Estimated by a model fitted to DFT

formula & symmetry & system & functional & result \\
\hline
HfZrO4 & Pc & Lu on Hf's site next to Sc on Hf's site, an ordered alloy & ML-HSE & E$_{bind}$ (isolated defects minus complex) for neutral pair from neutral constituents 0.87 eV \\
zinc-blende AlAs & - & In–H defect pair (In$_{Al}$–H$_{i}$) & ML-HSE & E$_{bind}$ (isolated defects minus complex) for neutral pair from neutral constituents 0.07 eV \\
alpha-quartz SiO$_2$ & - & B–Cu defect pair (B$_{Si}$–Cu$_{i}$) & ML-predicted HSE & E$_{bind}$ (isolated defects minus complex) for (B$_{Si}$–Cu$_{i}$)$^{-2}$ from B$_{Si}^{-1}$ + Cu$_{i}^{-1}$ -0.35 eV \\
4H-SiC & P6$_3$mc, hexagonal & Cl–N defect pair (Cl$_{C}$–N$_{i}$) & ML-estimated HSE & E$_{bind}$ (isolated defects minus complex) for (Cl$_{C}$–N$_{i}$)$^{-2}$ from Cl$_{C}^{-1}$ + N$_{i}^{-1}$ 1.05 eV \\
sapphire (Al$_2$O$_3$) & - & vacancy–Cu defect pair (V$_{Al}$–Cu$_{i}$) & ML-HSE & E$_{bind}$ (isolated defects minus complex) for (V$_{Al}$–Cu$_{i}$)$^{-2}$ from V$_{Al}^{-3}$ + Cu$_{i}^{+1}$ 2.81 eV \\
zinc-blende SiGe & - & Bi–vacancy defect pair (BiSi–VSi), an ordered alloy & estimated HSE & E$_{bind}$ (isolated defects minus complex) for (Bi$_{Si}$–V$_{Si}$)$^{-2}$ from Bi$_{Si}^{+1}$ + V$_{Si}^{-3}$ 1.26 eV \\
zinc-blende GaSb & F-43m & C on Sb's site next to F on Sb's site & surrogate HSE & E$_{bind}$ (isolated defects minus complex) for Fermi level at the conduction band minimum 0.02 eV \\
rhombohedral LaAlO$_3$ & R-3c, rhombohedral & Sc–Be defect pair (Sc$_{La}$–Be$_{i}$) & estimated HSE & E$_{bind}$ (isolated defects minus complex) for (Sc$_{La}$–Be$_{i}$)$^{+2}$ from Sc$_{La}^{0}$ + Be$_{i}^{+2}$ 0.64 eV \\
α-SnO & P4/nmm & B on Sn's site next to Ti on Sn's site & estimated HSE & E$_{bind}$ (isolated defects minus complex) for neutral pair from neutral constituents 0.04 eV \\
tetragonal SrTiO$_3$ & - & In–N defect pair (In$_{Sr}$–N$_{i}$) & ML-estimated HSE & E$_{bind}$ (isolated defects minus complex) for Fermi level at the conduction band minimum 0.34 eV \\
diamond cubic Si & Fd-3m, cubic & Se–Cr defect pair (Se$_{Si}$–Cr$_{i}$) & ML-estimated HSE & E$_{bind}$ (isolated defects minus complex) for (Se$_{Si}$–Cr$_{i}$)$^{0}$ from Se$_{Si}^{0}$ + Cr$_{i}^{0}$ 0.98 eV \\
zinc-blende GaAs & - & Ga–Ge defect pair (GaAs–GeGa) & estimated HSE & E$_{bind}$ (isolated defects minus complex) for (Ga$_{As}$–Ge$_{Ga}$)$^{0}$ from Ga$_{As}^{-1}$ + Ge$_{Ga}^{+1}$ 0.84 eV \\
diamond (C) & - & Fe–Li defect pair (Fe$_{C}$–Li$_{i}$) & estimated HSE & E$_{bind}$ (isolated defects minus complex) for (Fe$_{C}$–Li$_{i}$)$^{+1}$ from Fe$_{C}^{0}$ + Li$_{i}^{+1}$ 1.53 eV \\
monoclinic ZrO2 & P21/c & Al on Zr's site next to interstitial N & ML-HSE & E$_{bind}$ (isolated defects minus complex) for (Al$_{Zr}$–N$_{i}$)$^{+2}$ from Al$_{Zr}^{-1}$ + N$_{i}^{+3}$ 2.54 eV \\
zinc-blende InP & F-43m, cubic & Lu–Mn defect pair (Lu$_{In}$–Mn$_{i}$) & ML-HSE & E$_{bind}$ (isolated defects minus complex) for neutral pair from neutral constituents 0.16 eV \\
hexagonal GaN & - & P–Y defect pair (PN–YGa) & ML-predicted HSE & E$_{bind}$ (isolated defects minus complex) for (P$_{N}$–Y$_{Ga}$)$^{0}$ from P$_{N}^{0}$ + Y$_{Ga}^{0}$ -0.44 eV \\
bixbyite In$_2$O$_3$ & - & W–W defect pair (WIn–WIn) & ML-estimated HSE & E$_{bind}$ (isolated defects minus complex) for (W$_{In}$–W$_{In}$)$^{+6}$ from W$_{In}^{+3}$ + W$_{In}^{+3}$ -2.49 eV \\
2H-WS2 & P63/mmc & As on W's site next to Sn on W's site & surrogate HSE & E$_{bind}$ (isolated defects minus complex) for (As$_{W}$–Sn$_{W}$)$^{-3}$ from As$_{W}^{-1}$ + Sn$_{W}^{-2}$ -0.89 eV \\
diamond-cubic Ge & Fd-3m, cubic & F–Sn defect pair (FGe–SnGe) & estimated HSE & E$_{bind}$ (isolated defects minus complex) for neutral pair from neutral constituents 0.73 eV \\
2H-WSe$_2$ & P6$_3$/mmc, hexagonal & Ga–In defect pair (GaSe–InW) & surrogate HSE & E$_{bind}$ (isolated defects minus complex) for neutral pair from neutral constituents 0.96 eV \\
β-Si$_3$N$_4$ & - & Se–Sn defect pair (SeN–SnSi) & ML-HSE & E$_{bind}$ (isolated defects minus complex) for neutral pair from neutral constituents 0.82 eV \\
CaF2 & Fm-3m & La on Ca's site next to Nb on Ca's site & ML-predicted HSE & E$_{bind}$ (isolated defects minus complex) for (La$_{Ca}$–Nb$_{Ca}$)$^{+3}$ from La$_{Ca}^{+1}$ + Nb$_{Ca}^{+2}$ -0.49 eV \\
HfSiO$_4$ & I4$_1$/amd, tetragonal & In–Ti defect pair (InHf–TiHf) & ML-HSE & E$_{bind}$ (isolated defects minus complex) for (In$_{Hf}$–Ti$_{Hf}$)$^{+1}$ from In$_{Hf}^{+1}$ + Ti$_{Hf}^{0}$ 0.1 eV \\
cubic Y$_2$O$_3$ & - & Zr–Li defect pair (Zr$_{Y}$–Li$_{i}$) & ML-predicted HSE & E$_{bind}$ (isolated defects minus complex) for neutral pair from neutral constituents 0.68 eV \\
monoclinic HfO$_2$ & P2$_1$/c, monoclinic & Cu–Cr defect pair (Cu$_{Hf}$–Cr$_{i}$) & ML-estimated HSE & E$_{bind}$ (isolated defects minus complex) for (Cu$_{Hf}$–Cr$_{i}$)$^{-3}$ from Cu$_{Hf}^{-3}$ + Cr$_{i}^{0}$ 1.15 eV \\
InGaZnO4 & P2/m & Re on Ga's site next to Si on In's site, an ordered alloy & ML-HSE & E$_{bind}$ (isolated defects minus complex) for neutral pair from neutral constituents 0.11 eV \\
β-Ga2O3 & C2/m & Si on Ga's site next to interstitial Fe & ML-predicted HSE & E$_{bind}$ (isolated defects minus complex) for (Si$_{Ga}$–Fe$_{i}$)$^{+2}$ from Si$_{Ga}^{+1}$ + Fe$_{i}^{+1}$ -0.51 eV \\
cubic BN & - & In–Mg defect pair (InB–MgB) & surrogate HSE & E$_{bind}$ (isolated defects minus complex) for (In$_{B}$–Mg$_{B}$)$^{+1}$ from In$_{B}^{+1}$ + Mg$_{B}^{0}$ 0.74 eV \\
cubic ZnSe & - & F–Fe defect pair (F$_{Se}$–Fe$_{i}$) & surrogate HSE & E$_{bind}$ (isolated defects minus complex) for (F$_{Se}$–Fe$_{i}$)$^{0}$ from F$_{Se}^{+1}$ + Fe$_{i}^{0}$ + e⁻ 0.89 eV \\
Si2N2O & Cmc21 & Al on Si's site next to F on N's site & ML-HSE & E$_{bind}$ (isolated defects minus complex) for (Al$_{Si}$–F$_{N}$)$^{-1}$ from Al$_{Si}^{-1}$ + F$_{N}^{0}$ 0.6 eV \\
zinc-blende GaP & F-43m & Li on Ga's site next to interstitial Fe & ML-estimated HSE & E$_{bind}$ (isolated defects minus complex) for Fermi level in the middle of the gap 1.3 eV \\
zinc-blende BAs & - & Sc on the B site adjacent to Cu on the B site & ML-predicted HSE & E$_{bind}$ (isolated defects minus complex) for (Cu$_{B}$–Sc$_{B}$)$^{0}$ from Cu$_{B}^{0}$ + Sc$_{B}^{0}$ 0.31 eV \\